Machine-learning estimates, not calculations

crystal	method	remark	work of separation [J/m²]
cubic Rb₂O(110)/cubic Si(111)	ML-r²SCAN+rVV10	-	1.82
tetragonal VNi₃(001)/rutile-type IrO₂(110)	ML-r²SCAN+rVV10	-	4.54
cubic TiC(100)/cubic Nb₃Al₂C(100)	ML-r²SCAN+rVV10	-	3.35
orthorhombic WP₂(010)/cubic LuS(100)	ML-r²SCAN+rVV10	-	1.95
Cmcm Pd3Te2(010) on P4mm BaTiO3(100)	ML-r²SCAN+rVV10	this method failed a lab check: work of separation	1
P6/mmm YbSi2(10-11) on Pm-3m AuZn(111)	ML-r²SCAN+rVV10	-	1.88
F-43m InP(100) on P4/nmm LaSF(001)	ML-r²SCAN+rVV10	-	0.89
cubic NbC(100)/γ-Ni(111)	ML-r²SCAN+rVV10	-	3.06
Pn-3m Cu2O(110) on I4/mmm SnF4(001)	ML-r²SCAN+rVV10	-	0.68
hexagonal Li₃As(101̄0)/cubic SrCl₂(111)	ML-r²SCAN+rVV10	-	0.32
monoclinic Ni₃Sn₄(001)/NaCl-type GdSb(100)	ML-r²SCAN+rVV10	-	1.49
cubic TaIr₃(100)/cubic antiperovskite Na₃OCl(100)	ML-r²SCAN+rVV10	this method failed a lab check: work of separation	2.31